Machine-learning estimates, not calculations

Compound & Space group & System & Functional & Remark & Result \\
\hline
zinc-blende ZnTe & - & Be_i defect paired with Ti at a site normally held by Zn at nearest-neighbour distance & estimated HSE06 & shallow levels aren't counted & +2/0 charge-state transition energy above the VBM 1.41 eV \\
4H-SiC & P63mc & Sc on Si's site next to interstitial Mn & surrogate HSE06 & shallow levels aren't counted & position of the +1/0 level above the VBM 1.65 eV \\
hexagonal La2O3 & - & As on La's site next to Si on La's site & ML-predicted HSE06 & shallow levels aren't counted & +1/-1 level relative to the VBM 3.71 eV \\
monoclinic HfO2 & - & substitutional N on the O site next to a single N atom replacing O & estimated HSE06 & shallow levels aren't counted & E(+1/-2) − E_VBM 2.59 eV \\
HfZrO4 & Pc & nearest-neighbor pair of an extra, interstitial Na atom and a Sc_Hf substitution, an ordered alloy & estimated HSE06 & shallow levels aren't counted & E(0/-2) − E_VBM 5.49 eV \\
α-Al2O3 & R-3c & Li_Al-Y_Al complex & ML-estimated HSE06 & shallow levels aren't counted & energy of the +1/0 transition above the valence band top 0.83 eV \\
monoclinic ZrO2 & P21/c & complex of a Sb_Zr substitution and an extra, interstitial Cu atom & ML-estimated HSE06 & shallow levels aren't counted & location of ε(0/-2) above the valence band edge 4.75 eV \\
diamond & - & Cl-on-C substitution and Si on the C sublattice side by side & estimated HSE06 & shallow levels aren't counted & +1/0 level relative to the VBM 3.5 eV \\
rhombohedral LaAlO3 & - & Sr on the La sublattice directly beside B occupying one Al site & ML-estimated HSE06 & shallow levels aren't counted & ε(0/-1) referenced to the valence band edge 0.72 eV \\
bixbyite In2O3 & - & complex of Na substituting for In and interstitial Cu & ML-estimated HSE06 & shallow levels aren't counted & +1/0 level, VBM-referenced 1.21 eV \\
InGaZnO4 & P2/m & Al replacing a Ga atom next to Y at a Ga site, an ordered alloy & surrogate HSE06 & shallow levels aren't counted & +1/0 ionization level above the VBM 0.11 eV \\
zinc-blende ZnS & - & nearest-neighbor pair of substitutional Y on the Zn sublattice and Cl replacing a S atom & ML-HSE06 & shallow levels aren't counted & ε(+2/0) above the valence band maximum 2.61 eV \\
rutile SnO2 & P42/mnm & substitutional In on the Sn site next to the Ca_Sn substitutional defect & ML-predicted HSE06 & shallow levels aren't counted & 0/-1 thermodynamic level (from VBM) 0.97 eV \\
quartz-type GeO2 & - & nearest-neighbor pair of Fe substituting for Ge and F replacing an O atom & ML-predicted HSE06 & shallow levels aren't counted & +1/0 level relative to the VBM 2 eV \\
hafnon (HfSiO4) & - & first-neighbour pair formed by Ta at a site normally held by Si and the Sn-on-Si substitution & estimated HSE06 & shallow levels aren't counted & +2/+1 ionization level above the VBM 0.01 eV \\
ceria (CeO2) & Fm-3m & F on O's site next to Te on O's site & surrogate HSE06 & shallow levels aren't counted & transition level above valence band (+5/+3) 0.88 eV \\